# Learned estimates of DFT results for possibly hypothetical materials

[an ML model of a learned potential] amorphous SiLaOxNy (Si:La = 80:20, O:N = 72:28): mass density (ρ) = 3.44 g/cm³
[an ML model of a learned potential] amorphous As12Ge7S17Se64: mass density (ρ) = 3.75 g/cm³
[an ML model of a learned potential] amorphous LaSiAlOxNy (La:Si:Al = 53:29:18, O:N = 92:8): mass density (ρ) = 4.87 g/cm³
[an ML model of a learned potential] amorphous As34Si29Te33Se4: mass density (ρ) = 4.30 g/cm³
[an ML model of a learned potential] amorphous Si0.67La0.28Al0.05O1.835: mass density (ρ) = 3.47 g/cm³
[an ML model of a learned potential] amorphous Sb0.4Se0.4Si0.2: mass density (ρ) = 4.49 g/cm³
[an ML model of a learned potential] amorphous S9Ga12Ge5Se74: mass density (ρ) = 4.07 g/cm³
[an ML model of a learned potential] amorphous Ga48Se8Si44: mass density (ρ) = 4.22 g/cm³
[an ML model of a learned potential] amorphous Sb29Si9Se51Te11: mass density (ρ) = 4.74 g/cm³
[an ML model of a learned potential] amorphous As14Ge7Sb6Se17Te56: mass density (ρ) = 5.29 g/cm³
[an ML model of a learned potential] amorphous Sb11Ge16As12Te61: mass density (ρ) = 5.51 g/cm³
[an ML model of a learned potential] amorphous SrGaOxNy (Sr:Ga = 52:48, O:N = 66:34): mass density (ρ) = 4.39 g/cm³
[an ML model of a learned potential] amorphous Si0.88Sc0.12O1.94: mass density (ρ) = 2.29 g/cm³
[an ML model of a learned potential] amorphous SiAlSrOxNy (Si:Al:Sr = 52:41:7, O:N = 67:33): mass density (ρ) = 2.92 g/cm³
[an ML model of a learned potential] amorphous Ge13Pt21S8Se58: mass density (ρ) = 4.35 g/cm³
[an ML model of a learned potential] amorphous Ge27Si13Te60: mass density (ρ) = 4.89 g/cm³
[an ML model of a learned potential] amorphous SiYTiOxNy (Si:Y:Ti = 70:18:12, O:N = 62:38): mass density (ρ) = 3.28 g/cm³
[an ML model of a learned potential] amorphous Ti0.39Sr0.36Si0.25O1.64: mass density (ρ) = 3.89 g/cm³
[an ML model of a learned potential] amorphous Sb51Se49: mass density (ρ) = 5.40 g/cm³
[an ML model of a learned potential] amorphous Si0.67Al0.2Ta0.13O1.965: mass density (ρ) = 2.91 g/cm³
[an ML model of a learned potential] amorphous SiLaYOxNy (Si:La:Y = 50:33:17, O:N = 94:6): mass density (ρ) = 4.39 g/cm³
[an ML model of a learned potential] amorphous SiTaOxNy (Si:Ta = 60:40, O:N = 92:8): mass density (ρ) = 4.22 g/cm³
[an ML model of a learned potential] amorphous As75Si11Te14: mass density (ρ) = 4.53 g/cm³
[an ML model of a learned potential] amorphous As21Ge33Sb14Se32: mass density (ρ) = 4.91 g/cm³
[an ML model of a learned potential] amorphous SiAlYOxNy (Si:Al:Y = 41:34:25, O:N = 64:36): mass density (ρ) = 3.55 g/cm³
[an ML model of a learned potential] amorphous Ge35Te55Se10: mass density (ρ) = 5.16 g/cm³
[an ML model of a learned potential] amorphous Si51La26Al23 oxynitride with 39% N: mass density (ρ) = 3.99 g/cm³
[an ML model of a learned potential] amorphous Si87La11Al2 oxynitride with 19% N: mass density (ρ) = 2.92 g/cm³
[an ML model of a learned potential] amorphous Sb26Si15Se59: mass density (ρ) = 4.32 g/cm³
[an ML model of a learned potential] amorphous Se79Al21 oxynitride with 7% N: mass density (ρ) = 3.53 g/cm³
[an ML model of a learned potential] amorphous As27Sb73: mass density (ρ) = 5.72 g/cm³
[an ML model of a learned potential] amorphous Ge0.74Al0.21Ta0.05O1.92: mass density (ρ) = 3.37 g/cm³